Estimated by a model fitted to DFT

ML-estimated r2SCAN+rVV10 run on barium oxide (100)/trigonal lanthanum oxide (0001) interface finished: work of separation = 0.68 J/m²
ML-estimated r2SCAN+rVV10 run on P-4m2 AlInP2(100) [zincblende (110)] on I4/mmm Tb2O2Te(103) finished: work of separation = 1.01 J/m²
ML-estimated r2SCAN+rVV10 run on V₆C₅(0001)/SrCaGe(100) interface (remark: this method failed a lab check: work of separation) finished: work of separation = 1.36 J/m²
ML-estimated r2SCAN+rVV10 run on palladium monosilicide (011)/TaNi₂(112) interface finished: work of separation = 4.05 J/m²
ML-estimated r2SCAN+rVV10 run on scandium(0001) on top of titanium nitride (001) (rock salt type) (remark: this method has passed no lab check, and failed one on pairs that react) finished: work of separation = 2.58 J/m²
ML-estimated r2SCAN+rVV10 run on gallium(010) on top of V-ended trivanadium silicide (111) (A15 type) (remark: this method has passed no lab check, and failed one on pairs that react) finished: work of separation = 3.73 J/m²
ML-estimated r2SCAN+rVV10 run on P-3m1 Sm2O2S(0001) on Fm-3m Ba2MgWO6(111) finished: work of separation = 0.96 J/m²
ML-estimated r2SCAN+rVV10 run on Nb(110) on MoB2(10−14) (rhombohedral MoB2 structure) (remark: this method has passed no lab check, and failed one on pairs that react) finished: work of separation = 5.09 J/m²
ML-estimated r2SCAN+rVV10 run on dysprosium(0001)/calcium sulfate (100) interface (remark: this method failed a lab check: work of separation) finished: work of separation = 1.17 J/m²
ML-estimated r2SCAN+rVV10 run on TaNi₃(100)/lithium phosphate (100) interface (remark: this method failed a lab check: work of separation) finished: work of separation = 1.05 J/m²
ML-estimated r2SCAN+rVV10 run on R-3m LiCoO2(10-14) on Fd-3m MgAl2O4(110) finished: work of separation = 1.28 J/m²
ML-estimated r2SCAN+rVV10 run on bismuth telluride (0001)/copper(I) chloride (110) interface finished: work of separation = 0.27 J/m²
ML-estimated r2SCAN+rVV10 run on tetragonal yttrium disilicide (103)/K₂HgO₂(001) interface (remark: this method failed a lab check: work of separation) finished: work of separation = 0.33 J/m²
ML-estimated r2SCAN+rVV10 run on palladium(110)/RbYS₂(0001) interface (remark: this method failed a lab check: work of separation) finished: work of separation = 0.38 J/m²
ML-estimated r2SCAN+rVV10 run on Ni₃Sn₄(100)/BaAg₅(11-21) interface finished: work of separation = 1.97 J/m²
ML-estimated r2SCAN+rVV10 run on R-3m KSmS2(0001) on P63mc CdS(0001)A finished: work of separation = 0.39 J/m²
ML-estimated r2SCAN+rVV10 run on silver(110)/magnesium germanium nitride (010) interface (remark: this method failed a lab check: work of separation) finished: work of separation = 1.13 J/m²
ML-estimated r2SCAN+rVV10 run on Mo₃Al₂C(110)/SrZrN₂(10-14) interface (remark: this method failed a lab check: work of separation) finished: work of separation = 1.88 J/m²
ML-estimated r2SCAN+rVV10 run on hafnium(0001)/tin(100) interface finished: work of separation = 2.89 J/m²
ML-estimated r2SCAN+rVV10 run on Fm-3m Al(111) on Fd-3m HfMo2(110) finished: work of separation = 4.19 J/m²
ML-estimated r2SCAN+rVV10 run on Pnma Nb2C(201) on P4/nmm TaMoN(001) finished: work of separation = 3.34 J/m²
ML-estimated r2SCAN+rVV10 run on I41md NbAs(001) on P63mc MoN(10-10) finished: work of separation = 3.72 J/m²
ML-estimated r2SCAN+rVV10 run on PdHg(101)/YNi₂(111) interface finished: work of separation = 2.8 J/m²
ML-estimated r2SCAN+rVV10 run on Pm-3m VIr3(110) on Pm-3m TmAu(110) finished: work of separation = 3.98 J/m²
ML-estimated r2SCAN+rVV10 run on niobium arsenide (101)/HoHg(111) interface finished: work of separation = 2.74 J/m²
ML-estimated r2SCAN+rVV10 run on P42/mnm IrO2(100) on Pnma NdGaO3(100) (remark: this method failed a lab check: work of separation) finished: work of separation = 3.14 J/m²
ML-estimated r2SCAN+rVV10 run on LiPd(10-11)/ruthenium aluminide (111) interface finished: work of separation = 3.12 J/m²
ML-estimated r2SCAN+rVV10 run on PtCoO₂(0001)/iridium(110) interface finished: work of separation = 5.7 J/m²
ML-estimated r2SCAN+rVV10 run on magnesium silicide (110)/zinc telluride (110) interface finished: work of separation = 1.37 J/m²
ML-estimated r2SCAN+rVV10 run on P63/mmc Nb4AlC3(0001) on Fd-3m LaRh2(110) finished: work of separation = 4.12 J/m²
ML-estimated r2SCAN+rVV10 run on Hf₃AlN(021)/barium iodide (001) interface (remark: this method failed a lab check: work of separation) finished: work of separation = 0.74 J/m²
ML-estimated r2SCAN+rVV10 run on zinc aluminum selenide (001)/tetragonal barium titanate (100) interface finished: work of separation = 1.41 J/m²